# Properties predicted by machine learning for real and hypothetical materials

| crystal | method | remark | unrelaxed W_sep [J/m²] |
|---|---|---|---|
| AgRe on amorphous Al2O3 | ML-r²SCAN | a learned potential made the glass | 0.61 |
| Mg3Ba on amorphous HfO2 | ML-r²SCAN | a learned potential made the glass | 1.95 |
| crystalline Ni3W on top of a-HfSiO4, with 2 interfacial O atoms per nm² | ML-r²SCAN | a learned potential made the glass | 1.56 |
| Ba3Si on top of a-ZrO2 | ML-r²SCAN | a learned potential made the glass | 2.78 |
| TiV on amorphous HfO2 with 2 O/nm² between them | ML-r²SCAN | a learned potential made the glass | 3.91 |
| MoW on top of a-HfO2, with 4.5 interfacial O atoms per nm² | ML-r²SCAN | a learned potential made the glass | 3.14 |
| crystalline Co3NbN4 on top of a-Al2O3 | ML-r²SCAN | a learned potential made the glass | 1.43 |
| Co3Cd on amorphous HfO2 | ML-r²SCAN | a learned potential made the glass | 0.77 |
| crystalline TiNb on top of a-HfO2, with 2 interfacial O atoms per nm² | ML-r²SCAN | a learned potential made the glass | 3.62 |
| Rh3Mo on amorphous Al2O3 with 4.5 O/nm² between them | ML-r²SCAN | a learned potential made the glass | 2.01 |
| crystalline VTaN2 on top of a-ZrO2 | ML-r²SCAN | a learned potential made the glass | 2.50 |
| crystalline W3Al on amorphous ZrO2 | ML-r²SCAN | a learned potential made the glass | 3.10 |
| crystalline TcHfN2 on amorphous ZrO2 | ML-r²SCAN | a learned potential made the glass | 2.77 |
| crystalline PtTa on top of a-HfO2 | ML-r²SCAN | a learned potential made the glass | 3.58 |
| Zn on top of a-HfO2, with 7 interfacial O atoms per nm² | ML-r²SCAN | a learned potential made the glass | 3.26 |
| IrSn on amorphous HfO2 with 2 O/nm² between them | ML-r²SCAN | a learned potential made the glass | 1.66 |
| crystalline V3Hf on amorphous Al2O3 | ML-r²SCAN | a learned potential made the glass | 3.93 |
| largely disordered RuSc on amorphous Al2O3 with 4.5 O/nm² between them | ML-r²SCAN | a learned potential made the glass | 3.71 |
| IrZn on top of a-ZrO2 | ML-r²SCAN | a learned potential made the glass | 1.44 |
| largely disordered MoTl on top of a-Al2O3 | ML-r²SCAN | a learned potential made the glass | 0.71 |
| crystalline LuN on top of a-HfO2, with 2 interfacial O atoms per nm² | ML-r²SCAN | a learned potential made the glass | 3.75 |
| largely disordered VZr on top of a-ZrO2, with 4.5 interfacial O atoms per nm² | ML-r²SCAN | a learned potential made the glass | 3.92 |
| crystalline TcC on amorphous Al2O3 | ML-r²SCAN | a learned potential made the glass | 1.10 |
| crystalline HfN on top of a-HfO2 | ML-r²SCAN | a learned potential made the glass | 2.78 |
| Au3V on top of a-ZrO2, with 4.5 interfacial O atoms per nm² | ML-r²SCAN | a learned potential made the glass | 2.84 |
| PtOs on amorphous HfO2 | ML-r²SCAN | a learned potential made the glass | 1.76 |
| IrRu on top of a-ZrO2 | ML-r²SCAN | a learned potential made the glass | 2.18 |
| largely disordered Al3Mg on top of a-ZrO2 | ML-r²SCAN | a learned potential made the glass | 2.28 |
| TaTl on top of a-ZrO2 | ML-r²SCAN | a learned potential made the glass | 0.61 |
| Cr3Tc on top of a-SiO2 | ML-r²SCAN | a learned potential made the glass | 1.66 |
| largely disordered W3Ir on top of a-ZrO2, with 7 interfacial O atoms per nm² | ML-r²SCAN | a learned potential made the glass | 2.64 |
| crystalline Si3ScC4 on top of a-Al2O3, with 4.5 interfacial O atoms per nm² | ML-r²SCAN | a learned potential made the glass | 2.65 |